Estimates, from a fitted model

Short answer: ML-estimated ε_0 of Pb0.7Zr0.3W2O8 is 18.0.
Caption: Ag1 As1 O6 S1 unit cell. ML-estimated static dielectric constant: 9.4.
The ML-estimated static dielectric constant of C1 Li2 S3 is usually quoted as 5.6.
What's the ML-estimated static dielectric constant of GdMnAsTe? It's 22.8.